Crystal; Symmetry; Case; Method; Remark; Result
HgInGaGeP4; I-4, tetragonal; -; ML-r²SCAN; -; electronic permittivity by r2SCAN 11.6
ordered RbAl0.5Ga0.5Cl3; R-3, rhombohedral; -; ML-HSE; -; predicted band gap 4.22 eV
BaMgTiTe4; I-4; -; ML-r²SCAN; -; bulk modulus 21.1 GPa
K2Mg3Pd6Rh2Au4; P-6m2, hexagonal; -; ML-r²SCAN; without LO-TO splitting; highest zone-center phonon frequency 266 cm-1
ZrMoS4; Cmm2, orthorhombic; molybdenum–zirconium anti-site defect pair, charge: 0; ML-r²SCAN+rVV10; -; energy to exchange two nearby atoms 0.66 eV
NbTiGe; I4/mmm, tetragonal; -; ML-r²SCAN; -; shear modulus 71 GPa
MgZn4GaPd2; P21/c, monoclinic; -; ML-GGA-PBEsol; -; formation energy -0.34 eV/atom
Hf6H16Cl2Br2O3; P21; -; ML-HSE; -; electronic permittivity 5.61
Sr2Ga4PoTe7; C2, monoclinic; carriers: holes; ML-HSE06 with spin-orbit coupling where it matters, averaged at 300 K, over all directions; -; mean hole mass in HSE06 0.50 mₑ
AuY on amorphous HfO2 with 2 O/nm² between them; -; -; ML-r²SCAN; "a learned potential made the glass; this method failed a lab check"; effective work function 3.49 eV
amorphous Ge49Sb31Te20; -; -; ML-r²SCAN with HSE06's shift; "a learned potential made the glass; this method failed a lab check"; predicted Tauc gap 0.27 eV
Ga in Cu at 900 K; -; -; ML-r²SCAN; -; free energy of segregation to grain boundaries -0.22 eV
Sr2SbVO6; I4/m, tetragonal; -; ML-r²SCAN+U; without LO-TO splitting; highest zone-center phonon frequency 763 cm-1
TiGeF6; P-1, triclinic; neutral germanium vacancy, Ge-rich limit; ML-r²SCAN; -; formation energy 3.91 eV
Al0.625Ga0.375As0.125P0.875–In0.1875Ga0.8125As0.625P0.375 heterointerface (substrate: GaAs(001)); -; -; ML-HSE06 with spin–orbit coupling; this method failed a lab check; electron barrier from the first layer into the second 0.12 eV
CsCl-type HoHg(110) contact to ferroelectric orthorhombic zirconia(100); -; -; ML-r²SCAN+rVV10 with HSE06 band edges; "this method failed a lab check; 4f levels left out"; electron barrier 0.89 eV
ordered Sc2Sn0.125Ge1.875O7; R-3m, rhombohedral; -; ML-r²SCAN; -; mean electron effective mass 1.91 m_e
Sr4Cu2WMoO12; P4/m; (130) surface, from the bulk band edges; ML-r²SCAN; -; ionization energy 5.95 eV
CdCl2; Pca21; -; ML-HSE06+D3; -; predicted band gap 4.53 eV
1L indium monoselenide contacted by arsenic(0001); -; -; ML-r²SCAN+rVV10; -; unrelaxed work of separation 0.23 J/m²
Er2Mg3NbRh2; Cmc21, orthorhombic; -; ML-r²SCAN; 4f levels left out; predicted band gap 0.00 eV
Cd2SeS3; P1; -; ML-r²SCAN; -; hole mass 1.10 m_e
Ba2InF7; P21/c, monoclinic; -; ML-HSE; -; electronic permittivity 2.34
Ti2Ta4C3Se3; C2/c, monoclinic; -; ML-r²SCAN; -; predicted band gap 0.00 eV
VPd5Pt6; Immm; -; ML-r²SCAN; -; plasma frequency 4.09 eV
ordered Sr0.5Ca2.5Hf2Ta2O10; Pm, monoclinic; absolute temperature 300 K; ML-r²SCAN; -; isotopically pure lattice thermal conductivity 3.8 W/(m K)
amorphous As33Ge5Sc16Se46; -; -; ML-r²SCAN+rVV10; a learned potential made the glass; formation energy -0.48 eV/atom
MgB2S4; P21/c, monoclinic; -; ML-r²SCAN; -; electronic permittivity by r2SCAN 5.09
ordered Na0.5Li1.5WO2F4; P-1, triclinic; -; ML-r²SCAN; -; electronic permittivity 2.41
rhodium(111) bonded to tin monoxide (001) (litharge type); -; -; ML-r²SCAN+rVV10 with HSE06 band edges; -; electron barrier -0.06 eV
CaRh6SiGe3; P-6m2, hexagonal; -; ML-r²SCAN; -; plasma frequency 3.25 eV
GaAs0.125Sb0.875/GaSb on InP(110); -; -; ML-HSE06 with spin–orbit coupling; this method failed a lab check; hole barrier from the first layer into the second -0.10 eV